Values estimated by a neural network for possibly hypothetical materials.

We ran ML-r2SCAN on Al4 Co4 Ir1 Pd2 Pt1 (P$\bar{6}$m2) and found that its formation enthalpy is -0.49 eV atom⁻¹.
When Br2 Cl6 Fe2 Mg1 (P$\bar{3}$) is calculated with ML-r2SCAN+U+rVV10, the effective mass of a hole (m*$_h$) is 6.1 m₀.
When the tetragonal BaO$_2$(001)/cubic Si(111) interface is calculated with ML-r2SCAN+rVV10 (remark: this method failed a lab check), the interface separation energy is 3.05 J m⁻².
When Cl6 Hf1 Mn1 (P$\bar{3}$1c) is calculated with ML-r2SCAN+U+rVV10, the estimated E$_g$ is 3.82 eV.
We ran ML-r2SCAN on Hf2NiPt3 (P4mm) and found that its formation enthalpy is -0.98 eV atom⁻¹.
We ran ML-r2SCAN on Cs1 N4 O16 Rb1 V2 (P4mm) and found that its electron band mass is 9.0 m₀.
We ran ML-r2SCAN on Y3Co (Pnma) and found that its bulk elastic modulus is 47.6 GPa.
When a silver-for-yttrium substitution in Ga1 O3 Y1 (Pnma) (Δμ at the growth limit of lowest defect ΔH$_f$) is calculated with ML-r2SCAN with HSE06 band edges (remark: further charges may be stable), the energy of defect formation with the Fermi level at the gap centre is 1.31 eV.
When tetragonal MgH$_2$(100) covered by tetragonal Ba$_2$PbO$_4$(001) is calculated with ML-r2SCAN+rVV10 with HSE06 band edges, the valence band offset ΔE$_v$ (positive if lower in MgH$_2$) is 0.23 eV.
We ran ML-HSE06+SOC on the InAs$_{1-x}$P$_x$ (x = 0.625)/In$_{0.5625}$Al$_{0.4375}$As$_{0.4375}$Sb$_{0.5625}$ heterojunction (substrate: GaSb(001)) (remark: this method failed a lab check) and found that its valence band offset ΔE$_v$ (positive if lower in In$_{0.5625}$Al$_{0.4375}$As$_{0.4375}$Sb$_{0.5625}$) is -0.37 eV.
We ran ML-r2SCAN+rVV10 on 2L-HgTiTe$_3$ (remark: this method failed a lab check) and found that its separation work is 0.334 J m⁻².
When Ba1 O14 P4 V2 (C2/c) is calculated with ML-r2SCAN+U+rVV10, the estimated E$_g$ is 1.58 eV.
We ran ML-r2SCAN with hybrid band edges on an a-Ga$_{0.7}$Ta$_{0.3}$O$_{1.8}$ gate dielectric on Ge (remark: a learned potential made the glass; this method failed a lab check) and found that its CBO (barrier for electrons) is 1.40 eV.
We ran ML-r2SCAN on the (110) surface of Ti4InC (Cmcm) and found that its workfunction is 3.76 eV.
When the Ta$_2$Si/H-terminated diamond(110) contact is calculated with ML-r2SCAN, the interfacial energy per unit area (γ$_{int}$) is 1.71 J m⁻².
When HoTi$_{31}$C$_{31}$H (Cm) is calculated with ML-r2SCAN, the bulk elastic modulus is 247 GPa.
When Cr(110) on PbWO4(001) (scheelite structure) is calculated with ML-r2SCAN+rVV10 with HSE06 band edges, the Schottky barrier Φ$_n$ is 1.21 eV.
When Fr1 Na2 Nb1 Se4 (Cm) is calculated with ML-r2SCAN+rVV10, the electron band mass is 1.62 m₀.
When F9 Na1 Sn2 (P$\bar{3}$c1) is calculated with ML-r2SCAN (remark: without LO-TO splitting), the highest Γ-point phonon frequency is 648 cm⁻¹.
When Ba3 Se6 Y2 (C2/m) is calculated with ML-r2SCAN+rVV10, the effective mass of a hole (m*$_h$) is 0.82 m₀.
We ran ML-HSE06 on a strontium-for-sodium substitution in β-sodium tetrahydridoborate (P4$_2$/nmc) (remark: further charges may be stable) and found that its acceptor ionization energy (0/-1) is 7.35 eV.
When a vanadium-for-lanthanum substitution in La1 Sb1 Sr1 Te1 (R3m) is calculated with ML-r2SCAN+rVV10 with HSE06 band edges (remark: further charges may be stable), the acceptor ionization energy (0/-1) is 0.48 eV.
When Cu3 Na3 S2 (R$\bar{3}$m) is calculated with ML-r2SCAN, the estimated E$_g$ is 1.20 eV.
When Ca3 O1 Sb3 Ta1 (Pnma) is calculated with ML-r2SCAN, the effective mass of a hole (m*$_h$) is 0.53 m₀.